{"formula": "junction between Al₀.₅₆₂₅Ga₀.₄₃₇₅As and In₀.₆₂₅Ga₀.₃₇₅As₀.₆₂₅Sb₀.₃₇₅ on InP(001)", "xc": "ML-HSE06 with spin–orbit coupling", "remark": "this method failed a lab check", "electron barrier from the first layer into the second [eV]": -0.61}
{"formula": "junction between In₀.₃₇₅Al₀.₁₂₅Ga₀.₅As₀.₃₇₅Sb₀.₆₂₅ and Zn₀.₇₅Cd₀.₂₅Se₀.₁₈₇₅Te₀.₈₁₂₅ on GaSb(001)", "xc": "ML-HSE06 with spin–orbit coupling", "remark": "this method failed a lab check", "electron barrier from the first layer into the second [eV]": 0.54}
{"formula": "AlSb/In0.125Ga0.875Sb on GaSb(001)", "xc": "ML-HSE06 with spin–orbit coupling", "remark": "this method failed a lab check", "electron barrier from the first layer into the second [eV]": -0.52}
{"formula": "GaAs0.375P0.625/In0.5625Al0.4375As0.6875P0.3125 on GaP(110)", "xc": "ML-HSE06 with spin–orbit coupling", "remark": "this method failed a lab check", "electron barrier from the first layer into the second [eV]": -0.54}